Estimates from a network trained on simulations for known or invented materials

ML-r2SCAN+rVV10 gives NaAgZrSe₃ [Cmcm, no. 63] a hole mass of 0.51 m_e.
ML-HSE06 gives Li₃MgF₆ [P2₁/c, no. 14] an estimated band gap of 0.79 eV.
ML-r2SCAN with HSE06's shift predicts that amorphous Hf₀.₂₈Si₀.₂₇B₀.₂₅Ca₀.₂O₁.₆₈ (remark: a learned potential made the glass; this method failed a lab check) has an estimated Tauc gap of 6.14 eV.
ML-r²SCAN gives the (201̄) surface of Lu₂Cu₃Sn [Cm, no. 8] a surface energy of 1.25 J/m².
ML-r2SCAN+rVV10 predicts that C6H18N8O6S2 [P-1] has a hole mass of 9.1 m_e.
ML-r²SCAN gives K₂NaGaH₆ [Fm3̄m, no. 225] an energy of formation of -0.23 eV per atom.
ML-r2SCAN+rVV10 predicts that TaAlAs₂(001) [P4/mmm] [rock salt (100)] with a SrCl₂(111) overlayer (remark: this method failed a lab check) has a work of separation of 0.38 J/m².
ML-r²SCAN predicts that the (101̄7) surface of AcTi₃ [R3̄m, no. 166] has a surface energy of 1.09 J/m².
ML-r²SCAN gives InTiTaO6 [P42nm] an energy of formation of -2.83 eV per atom.
ML-r2SCAN+rVV10 with HSE06 band edges gives LaBO₃(101) deposited on InSe(0001) [P6̄m2] a valence offset (film less substrate) of -0.91 eV.
ML-r2SCAN+rVV10 gives amorphous B₀.₆Mo₀.₂₄Al₀.₁₆ (mass density 2.266 g cm⁻³) (remark: a learned potential made the glass) a Young's modulus of 247 GPa.
ML-r2SCAN+rVV10 with HSE06 band edges predicts that KSmS₂(0001) deposited on Ge(100) (remark: 4f levels left out) has a valence offset (film less substrate) of -0.69 eV.